Predictions of a model fitted to DFT for known or invented materials (not simulated directly):

Sn3PdAs4 (space group Cmmm, No. 65) was studied in ML-r²SCAN+rVV10, where its imaginary dielectric function ε2 (interband only) at 1.25 eV equals 45.1.
Within ML-hybrid DFT (HSE06), CaGa2O4 (space group C2) is found to have an estimated smallest direct gap of 4.75 eV.
Within ML-r²SCAN shifted to the HSE06 gap, Ag3OsCl2F6 (space group C2/m) is found to have an α at 589 nm (direct transitions only) of 0.4 per μm.
Within ML-DFT (r2SCAN), Sr2Ir4Sn3As (space group P-4m2) is found to have a D(EF) with spin-orbit interaction of 0.452 per eV per atom.
Within ML-DFT (r2SCAN), ZrAg4 (space group Pnma, No. 62) is found to have a 66 component of the elastic stiffness tensor in Voigt notation of 35.0 GPa.
Within ML-r²SCAN+rVV10, CuPS4 (space group C2/c, No. 15) (300 K) is found to have an isochoric heat capacity Cv of 1.47 MJ/(m³ K).
Within ML-DFT (r2SCAN), Na6TiSnO7 (space group Ima2, No. 46) is found to have a 66 component of the elastic stiffness tensor in Voigt notation of 35.1 GPa.
the YScO3(001)/NaErS2(0001) heterojunction was studied in ML-r²SCAN+rVV10 with HSE06 band edges (remark: 4f levels left out), where its CBO (YScO3 relative to NaErS2) equals 1.88 eV.
Within ML-HSE06 with spin–orbit coupling, the Ga0.5In0.5P/Ga0.375Al0.625As interface, coherently strained to (110)-oriented GaAs is found to have an estimated band gap Eg of In0.5Ga0.5P of 1.96 eV.
LaCo4B (space group P6/mmm) was studied in ML-DFT (r2SCAN), where its reflectivity at 633 nm equals 57.9 %.
CuScIn4 (space group P4/mmm) was studied in ML-DFT (r2SCAN), where its solar absorptance at zero transmittance equals 32.0 %.
Within ML-DFT (r2SCAN), IrCrMnSi2 (space group I-4m2) is found to have a spin polarisation at the Fermi level of -8 %.